A fitted model's guesses for materials that may not exist

According to ML-DFT (r2SCAN), Sr2LaOsO6 in P21/c has an ε_inf of 5.04.

At the ML-r2SCANh level, LaGaO3 (lanthanum gallate) in R-3 shows an ε_inf of 4.13.